Within ML-r2SCAN with HSE06's shift, melt-quenched amorphous germanium-antimony-tellurium-selenium (9 at.% Ge, 39 at.% Sb, 23 at.% Te and 29 at.% Se) (remark: a learned potential made the glass; this method failed a lab check) is found to have an estimated Tauc bandgap E_g of 0.76 eV.
Within ML-r2SCAN with HSE06's shift, melt-quenched amorphous tin-arsenic-tellurium (19 at.% Sn, 50 at.% As and 31 at.% Te) (remark: a learned potential made the glass; this method failed a lab check) is found to have an estimated Tauc bandgap E_g of 0.36 eV.
Within ML-r2SCAN with HSE06's shift, melt-quenched amorphous Ti17.4Zr8.1Nb6.8O67.8 (remark: a learned potential made the glass; this method failed a lab check) is found to have an estimated Tauc bandgap E_g of 4.12 eV.
amorphous Fe81Ni19 oxide was studied in ML-r2SCAN with HSE06's shift (remark: a learned potential made the glass; this method failed a lab check), where its estimated Tauc bandgap E_g equals 3.74 eV.
Within ML-r2SCAN with HSE06's shift, melt-quenched amorphous Hf39.8O21.7N38.6 (remark: a learned potential made the glass; this method failed a lab check) is found to have an estimated Tauc bandgap E_g of 2.99 eV.
melt-quenched amorphous silicon-antimony-phosphorus-tellurium (48 at.% Si, 10 at.% Sb, 8 at.% P and 34 at.% Te) was studied in ML-r2SCAN with HSE06's shift (remark: a learned potential made the glass; this method failed a lab check), where its estimated Tauc bandgap E_g equals 0.86 eV.
Within ML-r2SCAN with HSE06's shift, melt-quenched amorphous Al22.4Si12.9Zr2.7O56.4N5.6 (remark: a learned potential made the glass; this method failed a lab check) is found to have an estimated Tauc bandgap E_g of 5.23 eV.
Within ML-r2SCAN with HSE06's shift, melt-quenched amorphous germanium-tellurium-sulfur (41 at.% Ge, 38 at.% Te and 21 at.% S) (remark: a learned potential made the glass; this method failed a lab check) is found to have an estimated Tauc bandgap E_g of 0.60 eV.
melt-quenched amorphous germanium-tellurium-selenium (39 at.% Ge, 34 at.% Te and 27 at.% Se) was studied in ML-r2SCAN with HSE06's shift (remark: a learned potential made the glass; this method failed a lab check), where its estimated Tauc bandgap E_g equals 0.68 eV.
Within ML-r2SCAN with HSE06's shift, amorphous Al75B18Si7 oxide (remark: a learned potential made the glass; this method failed a lab check) is found to have an estimated Tauc bandgap E_g of 6.01 eV.
Within ML-r2SCAN with HSE06's shift, amorphous Al66Sr18Hf16 oxynitride with 46% N (remark: a learned potential made the glass; this method failed a lab check) is found to have an estimated Tauc bandgap E_g of 3.95 eV.
Within ML-r2SCAN with HSE06's shift, melt-quenched amorphous Sr12.7W12.4Zr8.4O66.6 (remark: a learned potential made the glass; this method failed a lab check) is found to have an estimated Tauc bandgap E_g of 4.61 eV.
Within ML-r2SCAN with HSE06's shift, melt-quenched amorphous Hf21.2P5.4La4Al3O66.4 (remark: a learned potential made the glass; this method failed a lab check) is found to have an estimated Tauc bandgap E_g of 5.78 eV.
Within ML-r2SCAN with HSE06's shift, melt-quenched amorphous Zr15.5W8.8Ti6.1O69.6 (remark: a learned potential made the glass; this method failed a lab check) is found to have an estimated Tauc bandgap E_g of 4.13 eV.
Within ML-r2SCAN with HSE06's shift, melt-quenched amorphous Ba31.3Nb8.6B3O57.2 (remark: a learned potential made the glass; this method failed a lab check) is found to have an estimated Tauc bandgap E_g of 4.35 eV.
Within ML-r2SCAN with HSE06's shift, amorphous Hf93Bi7 oxide (remark: a learned potential made the glass; this method failed a lab check) is found to have an estimated Tauc bandgap E_g of 4.79 eV.
Within ML-r2SCAN with HSE06's shift, melt-quenched amorphous germanium-arsenic-selenium (13 at.% Ge, 9 at.% As and 78 at.% Se) (remark: a learned potential made the glass; this method failed a lab check) is found to have an estimated Tauc bandgap E_g of 1.67 eV.
amorphous Sb42Te36S17Se5 was studied in ML-r2SCAN with HSE06's shift (remark: a learned potential made the glass; this method failed a lab check), where its estimated Tauc bandgap E_g equals 0.85 eV.
amorphous S23Ga13Se35Te29 was studied in ML-r2SCAN with HSE06's shift (remark: a learned potential made the glass; this method failed a lab check), where its estimated Tauc bandgap E_g equals 0.83 eV.
amorphous Hf86Ta14 oxide was studied in ML-r2SCAN with HSE06's shift (remark: a learned potential made the glass; this method failed a lab check), where its estimated Tauc bandgap E_g equals 5.07 eV.
Within ML-r2SCAN with HSE06's shift, melt-quenched amorphous Hf34.6Ba3.5Nb1.2O30.3N30.3 (remark: a learned potential made the glass; this method failed a lab check) is found to have an estimated Tauc bandgap E_g of 3.14 eV.
Within ML-r2SCAN with HSE06's shift, melt-quenched amorphous germanium-arsenic-tellurium-selenium (34 at.% Ge, 15 at.% As, 43 at.% Te and 8 at.% Se) (remark: a learned potential made the glass; this method failed a lab check) is found to have an estimated Tauc bandgap E_g of 0.58 eV.
Within ML-r2SCAN with HSE06's shift, amorphous La74Si26 oxide (remark: a learned potential made the glass; this method failed a lab check) is found to have an estimated Tauc bandgap E_g of 5.48 eV.
amorphous Hf82Y18 oxide was studied in ML-r2SCAN with HSE06's shift (remark: a learned potential made the glass; this method failed a lab check), where its estimated Tauc bandgap E_g equals 5.49 eV.